Calculated results with some random noise added

1. θ-Al2O3, substitutional Mg on the Al site directly beside the F-on-O substitution: approximate HSE06 energy gain upon F_O(+1) + Mg_Al(0) → F_O–Mg_Al(+1) 0.7 eV
2. wurtzite AlN in P63mc, Zr at a site normally held by Al next to Mg substituting for Al: approximate HSE06 binding energy of the pair in charge state -1 -0.19 eV
3. 3C-SiC, substitutional O on the C site and O occupying one C site side by side: approximate HSE06 +4/+2 thermodynamic level below the CBM 1.63 eV
4. Hf0.5Zr0.5O2 in hafnia's polar orthorhombic form, with Hf and Zr in alternate (001) planes, Ga_Hf substitutional defect paired with Y occupying one Hf site at nearest-neighbour distance: approximate HSE06 (remark: the host may rearrange around Ga_Hf–Y_Hf(+1); the host may rearrange around Ga_Hf–Y_Hf(0)) depth of the +1/0 level below the CBM 4.5 eV
5. monoclinic HfO2 in P21/c, S on O's site next to interstitial F: approximate HSE06 (remark: S_O–F_i can rearrange into a lower defect) transition level above valence band (+1/-1) 3.15 eV
6. beta-Ga2O3, Al on Ga's site next to Sn on Ga's site: approximate HSE06 fixed-charge binding energy (q = +1) 0.06 eV
7. silicon, Sn on Si's site next to Zn on Si's site: approximate HSE06 energy gain upon Sn_Si(0) + Zn_Si(-1) → Sn_Si–Zn_Si(-1) 0.44 eV
8. zinc-blende GaAs, Be-on-Ga substitution adjacent to substitutional Si on the As site: approximate HSE06 neutral binding energy 0.11 eV